Estimates, from a fitted model

# ML-estimated volume per atom [Å³]
La2Ru7 = 17.5
BiS = 27
NdS6N9 = 18.4
TlK2Br5 = 35
Zn16Fe = 14.7
Mg2LaSi8N13 = 11.1
FeYbSe2O7 = 13.8
Cr5Rh6Pd0.25P0.75 = 13.3
Zn4CsP3O12 = 14.6
Ni4HoSrO7 = 11.3
Gd3O4Se3Ta (Pna21) = 17.9
AgSn2P3 = 24
Yb3V4Ga2 = 19.4
TiCa2PF6 = 14.7
CuB5H5Rh2IBr = 13.3
FeLi2F4 = 10.7
GaAlBaSe4 = 29
Sn2BeBaS6 = 24
Rb4P21Br = 27
Ag2Fe7O11 = 11.3
GdZr2Al2Fe2Pt2 = 17.3
Cs2B2O9P2 (P-1) = 14.4
Co2CeCaSb3 = 22
FeZrK2P3O12 (P213) = 14.1
K3S2HCO13 = 14.9
AlCd2Zr = 19.7
NdAgAs4O12 = 13.8
SnPr2Ge2 = 25
MoCs3I6 = 46
H2BrO = 14.2
PdTl2Ba = 27
Sn4Cu4La3 = 23